Estimates, from a fitted model

Columns: ML-estimated bulk modulus [GPa]; ML-estimated average atomic volume [Å³]; ML-estimated Young's modulus [GPa]
SrMnWO6 (strontium manganese tungsten oxide): 100 13.16 123
Bi0.7Sb1.3Ru: 105 21.9 164
Ba2Pd0.14Cu0.86BrO2: 44.9 25.6 43.6
cubic AlIn2As3 (aluminum indium arsenide) [No. 216]: 65 25.9 81
Ni5N3 (nickel nitride): 197 9.29 208
CsP (cesium phosphide): 16.4 35.5 19.6
Ti2PdO: 183 12.92 188
Fe0.98Co0.02Sb2: 87 20.3 166